Values estimated by a neural network for possibly hypothetical materials:

BaCu₆As₂ (P4/mmm)
functional: ML-DFT (r2SCAN)
plasma frequency: 4.53 eV

crystalline RuTi on amorphous ZrO2
functional: ML-DFT (r2SCAN)
remark: a learned potential made the glass
unrelaxed work of separation: 3.98 J/m²

EuGe3(CF)6·3H2O (P63/mcm)
functional: ML-r²SCAN+rVV10
bulk modulus: 34.5 GPa

bilayer Th2WTe4
functional: ML-r²SCAN+rVV10
remark: this method failed a lab check
work of separation: 0.332 J/m²

CdSe/CdₓMg₁₋ₓTe (x = 0.0625) interface, (001) orientation, at the in-plane lattice constant of InAs
functional: ML-HSE06+SOC
remark: this method failed a lab check
electron barrier from the first layer into the second: 1.65 eV

amorphous Si₀.₆₉La₀.₃₁O₁.₅₈N₀.₁₈
functional: ML-hybrid DFT (HSE06)
remark: a learned potential made the glass
estimated gap with tail states: 4.97 eV

Mg₃Pd₂Zn₄ (C2/m)
functional: ML-DFT (r2SCAN)
bulk modulus: 85 GPa

AgCuZnSnTe4 (I-4), Ca on Zn's site, in the growth that favours it most
functional: ML-r²SCAN+rVV10 with HSE06 band edges
remark: further charges may be stable
formation energy with Fermi level in mid gap: 1.24 eV

amorphous Zn72Ge22In6 oxide
functional: ML-r²SCAN+rVV10
remark: a learned potential made the glass
density: 5.35 g/cm³

Ho₃Ga₅Cu₅As₂ (P6₃/mmc)
functional: ML-hybrid DFT (HSE06)
remark: 4f levels left out
estimated band gap: 0.00 eV

NaLiHgO₂ (Cccm)
functional: ML-DFT (r2SCAN)
hole mass: 2.43 m_e

ZrNb₂C(100) surface (Cmmm)
functional: an ML model of the study of adsorption in HSE06+D4 (starting from r²SCAN's structures)
adsorption energy of H by HSE06+D4: -1.45 eV

ThC (Fm3̄m)
functional: ML-r²SCAN, quasi-harmonic to first order
mean linear thermal expansion at 300 K by r2SCAN: 9.3 10⁻⁶/K

BaHo₁₄Ti₃Zn₇Sb₃₂ (Immm)
functional: ML-r²SCAN+rVV10
remark: 4f levels left out
estimated band gap: 0.00 eV

Sr₂YTaO₆ (I4/m)
functional: ML-DFT (r2SCAN)
static dielectric constant: 31.8

InP₁₋ₓSbₓ (x = 0.25)/AlₓGa₁₋ₓSb (x = 0.0625) interface, (001) orientation, at the in-plane lattice constant of AlSb
functional: ML-HSE06+SOC
remark: this method failed a lab check
electron barrier from the first layer into the second: 0.49 eV

bilayer Mn3Te4
functional: ML-r²SCAN+rVV10
remark: this method failed a lab check
work of separation: 0.505 J/m²

EuOsGe₂(001) surface (P2₁/m)
functional: ML-DFT (r2SCAN)
surface energy: 1.20 J/m2

Ti₂N(111) surface (Fd3̄m)
functional: ML-DFT (r2SCAN)
work function: 4.63 eV

YRh6P4 (P-6)
functional: ML-DFT (r2SCAN)
bulk modulus: 210 GPa

amorphous SiO₂-HfO₂-Ga₂O₃-In₂O₃ (molar ratio 53.7:24.4:11.6:10.4)
functional: ML-r²SCAN+rVV10
remark: a learned potential made the glass
density: 4.91 g/cm³

amorphous Y70Hf30 oxide
functional: ML-DFT (r2SCAN)
remark: a learned potential made the glass
static dielectric constant: 19.0

Mg₄ZnO₅ (C2/m), point defect I_O, at the defect's most favorable μ limit
functional: ML-r²SCAN with HSE06 band edges
remark: further charges may be stable
formation energy with Fermi level in mid gap: 5.00 eV

a-SiO₂/a-HfO₂ interface with U–Y oxide interlayer (cation ratio 75:25)
functional: ML-DFT (r2SCAN)
remark: a learned potential made the glass; this method failed a lab check; the HfO2 is largely crystalline
threshold shift: -0.195 V